Estimated by a model fitted to DFT

cubic Au(111)/tetragonal SrO<sub>2</sub>(001)
functional: estimated r2SCAN+rVV10
remark: this method failed a lab check: work of separation
W<sub>sep</sub>: 0.68 J/m2

Immm V3B4(112) on P-3m1 PdTe2(0001)
functional: estimated r2SCAN+rVV10
W<sub>sep</sub>: 1.83 J/m2